Estimates, from a fitted model

# ML-estimated highest phonon frequency [cm-1]; ML-estimated thermal conductivity λ [W/(cm K)]; ML-estimated atomic volume Ω [Å³]
R-3 Zn2V2Sb5S = 329 0.0222 22.0
CoCdP = 370 0.084 15.24
orthorhombic SnB$_4$S$_7$ (Pmn2$_1$, No. 31) = 780 0.0329 16.27
TaTl$_3$Se$_4$ = 251 0.00339 30.4
MgCl$_{0.5}$F$_{1.5}$ = 532 0.072 13.68
monoclinic Se$_4$Ta$_2$O$_{13}$ (P2$_1$/c, No. 14) = 979 0.0240 14.72
TbSrH$_3$ = 1011 0.215 15.47
Eu$_2$SiSeO$_4$ = 745 0.0328 14.72
KAgBr$_2$O$_6$ = 789 0.0084 16.64
YTaPb$_2$O$_6$ = 810 0.0136 14.51
Cu$_2$AsHS$_5$ = 1324 0.0164 18.86
monoclinic GdTaS$_4$ (C2/c, No. 15) = 402 0.0182 21.3
Pr2CuSnO6 = 650 0.0279 12.68
CaMg$_{0.88}$Fe$_{0.12}$HfS$_4$ = 393 0.0149 22.0
Rb$_2$CoCO$_4$ = 1400 0.0155 16.61
H$_2$RuO$_3$ = 2107 0.056 8.38
N$_2$Sn$_2$O$_7$ = 1309 0.0289 13.99
VZr2 = 239 0.119 20.0
Cs$_2$KMn(TiN)$_6$ = 699 0.0365 16.03
Mn$_{11}$Ge$_{19}$ = 267 0.077 14.87
orthorhombic K$_3$NaV$_4$H$_2$O$_{13}$ (Pnma, No. 62) = 1601 0.0162 14.50
Pca21 Tl2MnGeO4 = 757 0.0137 17.08
Na2KMnC6S6 = 1372 0.0177 20.7
K$_2$C$_2$S$_4$ = 1257 0.0166 24.0
KSrFe2F7 = 507 0.0163 14.23
Fm-3m YN0.95O0.05 = 294 0.102 14.33
Ba2MgCrO6 = 768 0.0330 13.25
Ag$_2$PtF$_6$ = 582 0.0088 14.01
tetragonal Zn$_{0.8}$Mn$_{0.2}$F$_2$ (P4$_2$/mnm, No. 136) = 536 0.0334 11.99
K$_2$Ge$_4$Te$_9$ = 250 0.0086 33.9
KTa(SiO$_3$)$_3$ = 1161 0.0252 14.25
ZnPbO$_3$ = 586 0.0403 12.30